Mg5Ga2 on BeTe(110) | ML-r2SCAN with HSE06 band edges (remark: this method failed a lab check) | electron injection barrier: 1.4 eV
iridium ditelluride on a diamond (111) substrate | ML-r2SCAN with HSE06 band edges (remark: this method failed a lab check) | electron injection barrier: 4.1 eV
Mo₃Os on a silicon (001) substrate | ML-r2SCAN with HSE06 band edges (remark: this method failed a lab check) | electron injection barrier: 0.5 eV
Ti₂Cu₃ on a gallium nitride (0001) substrate | ML-r2SCAN with HSE06 band edges (remark: this method failed a lab check) | electron injection barrier: 0.6 eV
TaRh₃ on a zinc selenide (001) substrate | ML-r2SCAN with HSE06 band edges (remark: this method failed a lab check) | electron injection barrier: 1.3 eV
Yb on GaN(000-1) | ML-r2SCAN with HSE06 band edges (remark: this method failed a lab check) | electron injection barrier: 0.6 eV
Sn₄As₃ on a zinc oxide (0001) substrate | ML-r2SCAN with HSE06 band edges (remark: this method failed a lab check) | electron injection barrier: -0.4 eV
nickel monoaluminide on a Cd₂SeTe (110) substrate | ML-r2SCAN with HSE06 band edges (remark: this method failed a lab check) | electron injection barrier: -0.2 eV
Zr5Pb3 on SiGe(110) | ML-r2SCAN with HSE06 band edges (remark: this method failed a lab check) | electron injection barrier: 0.6 eV
Nb₂Se on an AlGaN₂ (0001) substrate | ML-r2SCAN with HSE06 band edges (remark: this method failed a lab check) | electron injection barrier: 1.0 eV
ScPd₂Ga on a zinc sulfide (001) substrate | ML-r2SCAN with HSE06 band edges (remark: this method failed a lab check) | electron injection barrier: 0.9 eV
WIr3 on SiGe(001) | ML-r2SCAN with HSE06 band edges (remark: this method failed a lab check) | electron injection barrier: 0.7 eV
titanium monoboride on an AlGaSb₂ (001) substrate | ML-r2SCAN with HSE06 band edges (remark: this method failed a lab check) | electron injection barrier: 0.5 eV
ZrRu on a β-Ga₂O₃ (001) substrate | ML-r2SCAN with HSE06 band edges (remark: this method failed a lab check) | electron injection barrier: -0.1 eV
palladium hydride on an InAlAs₂ (001) substrate | ML-r2SCAN with HSE06 band edges (remark: this method failed a lab check) | electron injection barrier: 0.6 eV
ZrIr₃ on a gallium antimonide (001) substrate | ML-r2SCAN with HSE06 band edges (remark: this method failed a lab check) | electron injection barrier: 0.4 eV